Estimated by a model fitted to DFT

Within surrogate r2SCAN+rVV10, BaAl$_2$O$_4$(0001) covered by Be(0001) (remark: this method failed a lab check: work of separation) is found to have a work of separation of 1.2 J/m².

NbRh$_3$(100) covered by ThTe(111) was studied in surrogate r2SCAN+rVV10, where its work of separation equals 3.8 J/m².

YbHg(100) covered by MgCu$_2$(100) was studied in surrogate r2SCAN+rVV10, where its work of separation equals 2.2 J/m².

P63/mmc Lu(10-10) on Pm-3m TiIr3(110) was studied in surrogate r2SCAN+rVV10, where its work of separation equals 5.3 J/m².

Within surrogate r2SCAN+rVV10, LaRhO$_3$(110) covered by NbAu$_2$(10$\bar{1}$0) (remark: this method failed a lab check: work of separation) is found to have a work of separation of 4.8 J/m².

Ga(010) on Y-ended YB2(0001) (aluminium diboride structure) was studied in surrogate r2SCAN+rVV10 (remark: this method has passed no lab check, and failed one on pairs that react), where its work of separation equals 2.6 J/m².

Within surrogate r2SCAN+rVV10, Ni(001) on top of KMgF$_3$(110) (remark: this method failed a lab check: a work of adhesion's change between two substrates) is found to have a work of separation of 0.6 J/m².

IrGe$_4$(0001) covered by CoSn$_2$(100) was studied in surrogate r2SCAN+rVV10, where its work of separation equals 1.9 J/m².

GdSb(100) covered by Ta$_4$N$_5$(100) was studied in surrogate r2SCAN+rVV10, where its work of separation equals 2.1 J/m².

Within surrogate r2SCAN+rVV10, Ba(110) on top of N-terminated Ti$_3$AlN(111) (remark: this method has passed no lab check, and failed one on pairs that react) is found to have a work of separation of 1.8 J/m².

Within surrogate r2SCAN+rVV10, TbPO$_4$(100) covered by CaSO$_4$(001) is found to have a work of separation of 0.9 J/m².

FeRh(111) covered by Ir$_4$Si$_5$(100) was studied in surrogate r2SCAN+rVV10, where its work of separation equals 3.6 J/m².